Surrogate-model predictions

GdSb(100) [Fm-3m] on an AgTaF6(001) [P4_2/mcm] substrate / ML-estimated r2SCAN+rVV10 (remark: this method failed a lab check: work of separation) / work of separation 1.32 J/m²
F-43m LiAlSi(110) on Pm-3m RbAu(110) / ML-estimated r2SCAN+rVV10 / work of separation 0.97 J/m²